Machine-learning estimates, not calculations

Formula; Symmetry; System; Method; Binding energy of the complex (positive means attraction) for Te_O^{3+} + Ni_i^{2+} ⇌ (Te_O–Ni_i)^{5+} [eV]
cubic Y2O3; Ia-3; Te on O's site next to interstitial Ni; ML-estimated hybrid DFT (HSE06); -0.96